Estimates for ideal, clean interfaces

{"compound": "Nb5Se4(110) [I4/m]/Mn5Ge3(10-10) [P6_3/mcm] interface", "method": "ML-estimated r2SCAN+rVV10", "work of separation [J/m²]": 1.49}
{"compound": "BaTiO3(100) [P4mm]/NaInSe2(10-11) [R-3m] interface", "method": "ML-estimated r2SCAN+rVV10", "work of separation [J/m²]": 0.76}
{"compound": "Ag(111)/matlockite-type LaOCl(001) stack", "method": "ML-estimated r2SCAN+rVV10", "remark": "this method failed a lab check: a work of adhesion's change between two substrates", "work of separation [J/m²]": 0.44}
{"compound": "Cs2ZrCl6(100) [Fm-3m]/Lu2Ti2O7(100) [Fd-3m] interface", "method": "ML-estimated r2SCAN+rVV10", "work of separation [J/m²]": 0.66}
{"compound": "YRh2(110) [Fd-3m]/Sr2SnS4(100) [Ama2] interface", "method": "ML-estimated r2SCAN+rVV10", "remark": "this method failed a lab check: work of separation", "work of separation [J/m²]": 2.11}
{"compound": "P6/mmm AlB2(0001) on F-43m ZnS(110)", "method": "ML-estimated r2SCAN+rVV10", "remark": "this method failed a lab check: work of separation", "work of separation [J/m²]": 0.62}
{"compound": "VN(100) [Fm-3m]/LaSeF(10-10) [P6_3/mmc] interface", "method": "ML-estimated r2SCAN+rVV10", "remark": "this method failed a lab check: work of separation", "work of separation [J/m²]": 0.69}
{"compound": "NiB(111) [Cmcm]/MgSe(100) [Fm-3m] interface", "method": "ML-estimated r2SCAN+rVV10", "remark": "this method failed a lab check: work of separation", "work of separation [J/m²]": 0.54}
{"compound": "ZrTe3(001) [P2_1/m]/NaBr(100) [Fm-3m] interface", "method": "ML-estimated r2SCAN+rVV10", "remark": "this method failed a lab check: work of separation", "work of separation [J/m²]": 0.19}
{"compound": "PtSi(100) [Pnma]/InGa3N4(010) [Cm] [wurtzite (11-20)] interface", "method": "ML-estimated r2SCAN+rVV10", "remark": "this method failed a lab check: work of separation", "work of separation [J/m²]": 2.54}
{"compound": "Sn(101) [I4_1/amd]/TiO2(110) [P4_2/mnm] interface", "method": "ML-estimated r2SCAN+rVV10", "remark": "this method failed a lab check: work of separation", "work of separation [J/m²]": 0.71}
{"compound": "Cu3Au(111)/scheelite-type LiYF4(112) stack", "method": "ML-estimated r2SCAN+rVV10", "remark": "this method failed a lab check: a work of adhesion's change between two substrates", "work of separation [J/m²]": 0.42}
{"compound": "Fm-3m Au(100) on P63/mmc Ti(0001)", "method": "ML-estimated r2SCAN+rVV10", "work of separation [J/m²]": 4.31}
{"compound": "BaMoO3(100) [Pm-3m]/BaCu2O2(001) [I4_1/amd] interface", "method": "ML-estimated r2SCAN+rVV10", "remark": "this method failed a lab check: work of separation", "work of separation [J/m²]": 2.53}
{"compound": "Pm-3m PrMg(100) on P-43m Cu3TaTe4(100)", "method": "ML-estimated r2SCAN+rVV10", "remark": "this method failed a lab check: work of separation", "work of separation [J/m²]": 1.63}
{"compound": "Fm-3m Ag(100) on I41md NbP(101)", "method": "ML-estimated r2SCAN+rVV10", "work of separation [J/m²]": 2.24}
{"compound": "P63/mmc Pt2B(0001) on P42/ncm AuBr(001)", "method": "ML-estimated r2SCAN+rVV10", "remark": "this method failed a lab check: work of separation", "work of separation [J/m²]": 0.69}
{"compound": "Ta2C(0001) [P-3m1]/BaSiO3(001) [P2_12_12_1] interface", "method": "ML-estimated r2SCAN+rVV10", "remark": "this method failed a lab check: work of separation", "work of separation [J/m²]": 0.97}
{"compound": "Ho(0001) [P6_3/mmc]/Cr2O3(0001) [R-3c] interface", "method": "ML-estimated r2SCAN+rVV10", "remark": "this method failed a lab check: work of separation", "work of separation [J/m²]": 3.36}
{"compound": "AcH2(111) [Fm-3m]/Ru7B3(0001) [P6_3mc] interface", "method": "ML-estimated r2SCAN+rVV10", "work of separation [J/m²]": 3.11}
{"compound": "P63/mmc AuSn(10-11) on Pm-3m NdZn(111)", "method": "ML-estimated r2SCAN+rVV10", "work of separation [J/m²]": 2.55}
{"compound": "Pb(111)/rock salt-type TaC(001) stack", "method": "ML-estimated r2SCAN+rVV10", "remark": "this method has passed no lab check, and failed one on pairs that react", "work of separation [J/m²]": 1.01}
{"compound": "Ca2Ge(100) [Pnma]/SrMg2Bi2(10-11) [P-3m1] interface", "method": "ML-estimated r2SCAN+rVV10", "work of separation [J/m²]": 0.94}
{"compound": "P6/mmm NbB2(11-20) on I-42d AgGaTe2(103)", "method": "ML-estimated r2SCAN+rVV10", "remark": "this method failed a lab check: work of separation", "work of separation [J/m²]": 1.46}
{"compound": "CoSn(10-10) [P6/mmm]/ZrGe(110) [Pnma] interface", "method": "ML-estimated r2SCAN+rVV10", "work of separation [J/m²]": 2.88}
{"compound": "Ag(111) on V-ended SrVO3(001) (cubic perovskite structure)", "method": "ML-estimated r2SCAN+rVV10", "remark": "this method has passed no lab check, and failed one on pairs that react", "work of separation [J/m²]": 0.95}
{"compound": "Ca2SiO4(010) [Pnma]/PrAlO3(01-12) [R-3c] interface", "method": "ML-estimated r2SCAN+rVV10", "work of separation [J/m²]": 2.2}
{"compound": "Li(110) on Sr-ended SrZrO3(010) (orthorhombic perovskite structure)", "method": "ML-estimated r2SCAN+rVV10", "remark": "this method failed a lab check: a work of adhesion's change between two substrates", "work of separation [J/m²]": 0.92}
{"compound": "P4/mbm Mo3B2(100) on Immm LiC(101)", "method": "ML-estimated r2SCAN+rVV10", "remark": "this method failed a lab check: work of separation", "work of separation [J/m²]": 1.92}
{"compound": "Co2Al9(101) [P2_1/c]/TaSe3(10-1) [P2_1/m] interface", "method": "ML-estimated r2SCAN+rVV10", "work of separation [J/m²]": 0.88}
{"compound": "Tl(10-11) [P6_3/mmc]/ZrO2(110) [Fm-3m] interface", "method": "ML-estimated r2SCAN+rVV10", "remark": "this method failed a lab check: work of separation", "work of separation [J/m²]": 0.59}
{"compound": "P-3m1 Ta2C(01-11) on Pm-3m Sc3InN(110)", "method": "ML-estimated r2SCAN+rVV10", "work of separation [J/m²]": 2.2}